ML estimates for possibly hypothetical materials (not simulated directly):

Calculations on the (111) surface of LaNbO6 [P41212] with ML-r2SCAN+rVV10 yield a valence band maximum below the vacuum level of 6.33 eV.
Calculations on Ta2O5(100) with a ZrSi(010) overlayer with ML-r2SCAN+rVV10 with HSE06 band edges (remark: this method failed a lab check) yield an electron barrier height of 0.55 eV.